Machine-learning estimates (not first-principles results).

[ML-r2SCAN+rVV10] Hf(0001) on IrO2(101) (rutile structure) (remark: this method failed a lab check): work of separation = 6.11 J/m²
[ML-DFT (r2SCAN)] Rb5AgP2 (Immm) (remark: without LO-TO splitting): highest zone-center phonon frequency = 275 cm-1
[ML-r2SCAN+rVV10 with HSE06 band edges] Fe (110) on berlinite-type GaPO4 (01−12): electron barrier = 2.57 eV
[ML-r2SCAN on a learned potential's paths] Pd4AgSb (C2/m), Pd vacancy migration, path: the easiest: migration barrier = 0.74 eV